These calculated values have been blurred a little, so none is exact.

The approximate DFT-HSE06 result for the metastable (+3/+2) thermodynamic transition level above the valence band edge of the N_O-H_i associate in bixbyite O3Y2 is about 1.5 eV.
Using approximate HSE06 with spin–orbit coupling, we find that the electron SBH shift for the In-on-Si substitution with 6 Ti and 2 Si neighbours in the film of the a-Ti0.50Si0.50-on-Si contact (site 1, sample 11) is 0.1 eV.
At the approximate r2SCAN+rVV10 with HSE06 band edges level, the conduction band offset (IrF3 relative to BaGeF6) for a rhombohedral iridium trifluoride (10-14)/rhombohedral barium hexafluorogermanate (01-12) stack is -0.4 eV.
Checked the approximate DFT-HSE06 (+2/+1) thermodynamic transition level below the conduction band edge for the La_Hf-Sc_Hf associate in o-HfO2 (Pca2_1, orthorhombic) (remark: the host may rearrange around La_Hf–Sc_Hf(+2); the host may rearrange around La_Hf–Sc_Hf(+1)) and got 5.3 eV.
Property: impurity segregation energy (interface minus bulk GaAs); system: Mn substituting for Al or Ga at the Al0.5Ga0.5As/GaAs(001) interface (1.56×10¹⁴ per cm²); approximate DFT-HSE06 value: about 0.01 eV.
Here the (+1/0) thermodynamic transition level above the valence band edge for Sc on Hf's site next to Zr on Hf's site in monoclinic HfO2 (P21/c) is given by approximate PBE0 as 0.65 eV.
